Tl<sub>3</sub>Y<sub>2</sub>AcTe<sub>6</sub> (thallium yttrium actinium telluride) [P-3m1] by ML-r2SCAN+rVV10 => modulus of elasticity in shear 20.0 GPa
Y-Hf-Zr-Rh compound YHfZr<sub>6</sub>Rh<sub>4</sub> [I4mm] by ML-r2SCAN => modulus of elasticity in shear 45.0 GPa